Surrogate-model predictions for possibly hypothetical materials (not simulated directly):

When cubic Li2RbAlCl6 in Fm-3m, cubic is calculated with ML-r2SCAN+rVV10, the electron effective mass is 0.56 electron masses.

When Cs2Li2HfTe4 in C2/m is calculated with ML-r2SCAN+rVV10, the electron effective mass is 0.51 electron masses.